ML estimates for known or invented materials (not simulated directly).

When C11H10N4O3 (P-1) is calculated with ML-r2SCAN+rVV10, the mh* (DOS) is 9.1 m_0. When Ba5 In4 S4 Se7 (Imm2) is calculated with ML-r2SCAN+rVV10, the mh* (DOS) is 1.68 m_0. When La1 O7 V3 (Pnma) is calculated with ML-r2SCAN+U, the mh* (DOS) is 10.9 m_0. We ran ML-r2SCAN+rVV10 on C5H11IN2CaS (P-1) and found that its mh* (DOS) is 7.4 m_0. We ran ML-r2SCAN+rVV10 on Bi2 Cs2 In1 K1 (Ibam) and found that its mh* (DOS) is 2.34 m_0. We ran ML-r2SCAN+rVV10 on C12H13N3O6 (P21) and found that its mh* (DOS) is 9.5 m_0. We ran ML-r2SCAN+U on Ba3LaMnCrO8 (Amm2) and found that its mh* (DOS) is 5.9 m_0. When Au3 Ga1 O6 Sc2 (C2/m) is calculated with ML-r²SCAN, the mh* (DOS) is 1.72 m_0. When TcCrO4H2 (P-3m1) is calculated with ML-r2SCAN+U, the mh* (DOS) is 7.0 m_0. We ran ML-r²SCAN on Ca1 Cr1 S2 (Cm) and found that its mh* (DOS) is 3.57 m_0. When Hf3 O15 Sn2 Sr5 (I4mm) is calculated with ML-HSE06, the mh* (DOS) is 4.5 m_0. When Fe4 Mn1 O7 (Cmcm) is calculated with ML-r2SCAN+U, the mh* (DOS) is 6.8 m_0. We ran ML-r²SCAN on Ag1 O4 Si1 Yb1 (Pnma) and found that its mh* (DOS) is 5.8 m_0. We ran ML-r2SCAN+rVV10 on Cd1 Cl2 I2 Tl2 (I4/mmm) and found that its mh* (DOS) is 2.71 m_0. We ran ML-r2SCAN+rVV10 on Cs2NaZn2H5C4O14 (P21/c) and found that its mh* (DOS) is 10.5 m_0. When Fe1 H6 Li1 Rb2 (P-3m1) is calculated with ML-r²SCAN, the mh* (DOS) is 28.1 m_0.